These calculated values have been blurred a little, so none is exact

With approximate DFT-HSE06, we obtain for a H–N defect pair (Hᵢ–N(C)) in diamond (C) a pair binding energy (neutral defects, > 0 is attractive) of 3.86 eV. With approximate DFT-HSE06, we obtain for a H–C defect pair (Hᵢ–C(As)) in cubic BAs a pair binding energy (E_F = E_v + E_g/2, > 0 is attractive) of 1.68 eV. With approximate DFT-HSE06, we obtain for a vacancy–Ca defect pair (v(Al)–Ca(Al)) in wurtzite AlN (P6₃mc, hexagonal) (remark: the host may rearrange around Ca_Al–v_Al(0); Ca_Al–v_Al can rearrange into a lower defect; v_Al can rearrange into a lower defect) a pair binding energy (neutral defects, > 0 is attractive) of 1.5 eV. Calculations on Hf on Ga's site next to Hf on Ga's site in β-Ga2O3 (C2/m) with approximate DFT-HSE06 yield a pair binding energy (E_F = E_v + E_g/2, > 0 is attractive) of -0.37 eV. Calculations on Sr on Hf's site next to Y on Hf's site in HfZrO4 (Pc) (an ordered alloy) with approximate DFT-HSE06 yield a pair binding energy ((Sr(Hf)-Y(Hf))′′′ from Sr(Hf)′′ + Y(Hf)′, > 0 is attractive) of -0.4 eV. With approximate DFT-HSE06, we obtain for Si on Al's site next to Si on Al's site in θ-Al2O3 (C2/m) a pair binding energy (n-type limit, E_F = E_c, > 0 is attractive) of 1.47 eV. Calculations on Al on Zn's site next to F on O's site in wurtzite ZnO (P63mc) with approximate DFT-HSE06 yield a pair binding energy ((Al(Zn)-F(O))•• from Al(Zn)• + F(O)•, > 0 is attractive) of -0.49 eV. Calculations on Nb on Hf's site next to interstitial F in monoclinic HfO2 (P21/c) with approximate DFT-HSE06 (remark: Nb_Hf–F_i can rearrange into a lower defect; F_i can rearrange into a lower defect) yield a pair binding energy ((Nb(Hf)-Fᵢ)′′ from Nb(Hf)′ + Fᵢ′, > 0 is attractive) of 0.06 eV. With approximate DFT-HSE06, we obtain for a H–F defect pair (Hᵢ–F(O)) in monoclinic InGaZnO₄ (P2/m, monoclinic) (an ordered alloy) a pair binding energy (n-type limit, E_F = E_c, > 0 is attractive) of -0.19 eV. Calculations on a Li–S defect pair (Liᵢ–S(O)) in alpha-quartz SiO₂ (P3₂21, trigonal) with approximate DFT-HSE06 (remark: S_O–Li_i(+1) is lower with its parts further apart; S_O(+2) may not be converged; the host may rearrange around S_O(+2)) yield a pair binding energy (p-type limit, E_F = E_v, > 0 is attractive) of -2.12 eV. Calculations on Y on Zr's site next to Y on Zr's site in ZrSiO4 (I41/amd) with approximate DFT-HSE06 yield a pair binding energy ((Y(Zr)-Y(Zr))′′ from Y(Zr)′ + Y(Zr)′, > 0 is attractive) of -0.29 eV. With approximate DFT-HSE06, we obtain for a Fe–Au defect pair (Feᵢ–Au(Si)) in diamond cubic Si a pair binding energy (neutral defects, > 0 is attractive) of 0.88 eV.